Estimates, from a fitted model

Each compound, then its ML-estimated incompressibility [gigapascals]
Hf₀.₂₆Zr₀.₇₈Zn₁.₉₂O₄ | 162
CoAgS₂ (I4̄2d) | 80
Sm1.8Tb0.2SrAl2O7 | 169
Sc3O | 94
GaBiSO₂ | 87
ZnNi₃PPdF₇ | 100
ZrAsRe | 197
La₂Cu | 34.2
CaZn(SiTe₃)₂ | 31.3
MgAsPdC | 82
Pr₂Cu₂O₅ | 119
V2Te9 (C2/c) | 27.4
NdCo₄B₁₂ | 216
Si8P6O7 | 45.1
Ni₄P₆.₅Si₅.₅ (Im3̄) | 128
Al₂Co | 131